ML-r²SCAN+rVV10 gives 1L-WSSe (S side down)/ZrSiS a work of separation without relaxation of 0.30 J/m^2.
ML-HSE06+SOC predicts that Al0.125Ga0.875As0.5P0.5/AlP on GaAs(001) (remark: this method failed a lab check) has a hole barrier from the first layer into the second layer of 0.69 eV.
ML-HSE06+SOC predicts that the junction between GaSb and InAlSb (In fraction 0.375) on In0.125Al0.875Sb(001) (remark: this method failed a lab check) has an electron barrier from the first layer into the second layer of 0.64 eV.
ML-r²SCAN with hybrid band edges gives amorphous Ge0.9Ga0.1O1.95 on 4H-SiC (remark: a learned potential made the glass; this method failed a lab check) an electron injection barrier of -0.05 eV.
ML-r²SCAN predicts that La2SiAs(110) (Cmcm) has a vacuum work function of 2.67 eV.
ML-r²SCAN predicts that Y3Zn9NiPt4 (I4/mmm) has a plasma energy of 4.11 eV.
ML-r²SCAN predicts that the Ni3Zn–a-Al2O3 interface (remark: a learned potential made the glass; this method failed a lab check) has a metal gate effective work function of 4.21 eV.
ML-r²SCAN+rVV10 gives a-Ge48Si22Se15Te15 (remark: a learned potential made the glass) a formation energy per atom of 0.06 eV/atom.
ML-r²SCAN+rVV10 predicts that a-Te61Ga26As13 (remark: a learned potential made the glass) has a formation energy per atom of -0.14 eV/atom.
ML-HSE06+SOC gives ZnO/InN on Cd0.25Zn0.75O(0001) (remark: this method failed a lab check) an electron barrier from the first layer into the second layer of -0.99 eV.
ML-r²SCAN+rVV10 predicts that BaMgCdSb2 (Pnma) (temperature: 300) has a mean κ_lat at 300 K with no phonon–isotope scattering (r2SCAN phonon BTE) of 0.98 W/mK.
ML-HSE06+SOC gives the junction between Hg0.25Zn0.5625Cd0.1875S0.5625Se0.25Te0.1875 and GaAsP (P fraction 0.6875) on GaAs(001) (remark: this method failed a lab check) an electron barrier from the first layer into the second layer of 0.66 eV.
ML-HSE06 with spin-orbit coupling where it matters, over all directions predicts that SrCr2O7 (strontium dichromate) (P2_1) has an electron effective mass m* of 13.2 m₀.
ML-r²SCAN predicts that the Hf3Ir–a-ZrO2 interface, with 7 O/nm² at the interface (remark: a learned potential made the glass) has an ideal work of separation with unrelaxed surfaces of 3.90 J/m^2.
ML-r²SCAN+rVV10 with HSE06 band edges predicts that Os(0001) on ZnO(10−10) (wurtzite structure) has an electron injection barrier of 0.28 eV.
ML-r²SCAN and r²SCAN+rVV10 predicts that InAuP2S8 (P222) has a static dielectric constant of 6.36.
ML-r²SCAN, quasi-harmonic to first order gives ZrMnAl (P-62m) an average linear CTE at 300 K (r2SCAN) of 10.4 ppm/K.
ML-G0W0 with spin-orbit coupling predicts that Y6MgSi2S14 (C2/c) has a predicted bandgap of 3.51 eV.
ML-r²SCAN gives K3Hf4Zr2Ni6Bi3Sb6 (P3m1) a formation energy per atom of -0.64 eV/atom.
ML-r²SCAN with HSE06 band edges gives a ruthenium-on-potassium antisite defect in KGa2RuO6 (Cmcm) (growth conditions giving the lowest defect formation energy) (remark: further charges may be stable) a formation energy (E_F = E_g/2) of 2.16 eV.
an ML model of the study of adsorption in HSE06+D4 (starting from r²SCAN's structures) predicts that Pt2PbSi(11-20) (P-6m2) has a ΔE_ads of N (HSE06-D4) of 0.73 eV.
ML-r²SCAN+rVV10 predicts that CuAu (101) in contact with LiF (110) (remark: this method failed a lab check) has an interface separation energy of 0.52 J/m^2.
ML-r²SCAN predicts that Ca3SnO4 (Pmn2_1) has a predicted bandgap of 2.28 eV.
ML-r²SCAN+rVV10 gives a-Si0.73B0.27O1.16N0.47 (remark: a learned potential made the glass) an E-modulus of 91 GPa.
ML-r²SCAN predicts that SrBiO3 (P4_332) has a shear modulus of 36.0 GPa.
ML-r²SCAN predicts that Na2ZnB6O11 (C2/c) has a B_0 of 46.8 GPa.
ML-r²SCAN+rVV10 predicts that P63/mmc La(0001) on R-3c LaAlO3(01-12) (remark: this method failed a lab check) has a work of separation per unit area of 1.70 J/m^2.
ML-GGA-PBEsol gives FeSc2O3F (Cmcm) a B_0 of 148 GPa.
ML-HSE06 gives AcLa3Y3CO10(11-21) (P321) (from the bulk band edges) an ionisation energy of 4.80 eV.
ML-r²SCAN with HSE06's shift predicts that amorphous Nb78Sr22 oxide (remark: a learned potential made the glass; this method failed a lab check) has a predicted Tauc gap of 4.32 eV.
ML-r²SCAN predicts that LaCoTh2N4 (Cmcm) has a predicted bandgap of 0.00 eV.
ML-r²SCAN gives amorphous Si63Sr37 oxynitride with 28% N (remark: a learned potential made the glass) a formation energy per atom of -2.54 eV/atom.